Machine-learning estimates, not calculations

Task: estimate the ML-hybrid DFT (HSE06) result for Ge_{Al}-Ta_{Al} in α-alumina in No. 167.
Answer: binding energy (positive if they attract) (Ge_Al(-1) + Ta_Al(+1) → Ge_Al–Ta_Al(0)) 1.39 eV

Task: estimate the ML-estimated hybrid DFT (HSE06) result for Ti_{Zr}-W_{Hf} in HZO (HfZrO4) in No. 7 (an ordered alloy).
Answer: binding energy (positive if they attract) (Ti_Zr(+1) + W_Hf(+2) → Ti_Zr–W_Hf(+3)) 0.07 eV

Q: What does estimated hybrid DFT (HSE06) give for Ba on Si's site next to interstitial vanadium (V, which isn't a vacancy) in diamond cubic Si in Fd-3m?
A: The binding energy (positive if they attract) (Ba_Si(-1) + vanadium_i(+1) → Ba_Si–vanadium_i(0)) is 1.71 eV.

Task: estimate the ML-predicted hybrid DFT (HSE06) result for La_{Ga}-Be_{i} in β-gallium oxide.
Answer: binding energy (positive if they attract) (between neutral defects) 0.22 eV